Estimated by a model fitted to DFT

Substitutional N on the O sublattice beside a K_Hf substitution in HfO2 in Pca21 was studied in estimated HSE06, where its binding energy (positive if they attract) (between neutral defects) equals 3.74 eV.